Learned estimates of DFT results for materials that may not exist.

At the ML-r2SCAN+rVV10 with HSE06 band edges level, NiAl(110) on top of BaSiO3(001) (remark: this method failed a lab check) shows an EF − Ev at the interface of 4.5 eV.

According to ML-r2SCAN+rVV10 with HSE06 band edges, I4/mmm In(101) on I4/mmm Bi2O2Te(101) (remark: this method failed a lab check) has an EF − Ev at the interface of 0.7 eV.

At the ML-r2SCAN+rVV10 with HSE06 band edges level, Ti5Si3(0001) on top of ZnO(10-10) (remark: this method failed a lab check) shows an EF − Ev at the interface of 2.7 eV.

At the ML-r2SCAN+rVV10 with HSE06 band edges level, Ta4AlC3(0001) on top of Sb2S3(101) (remark: this method failed a lab check) shows an EF − Ev at the interface of 0.8 eV.